Estimated by a model fitted to DFT

{"compound": "Sr-terminated strontium hafnate (010) covered by ruthenium aluminide (110)", "method": "estimated r²SCAN+rVV10", "remark": "this method failed a lab check: a work of adhesion's change between two substrates", "work of separation [J/m²]": 0.95}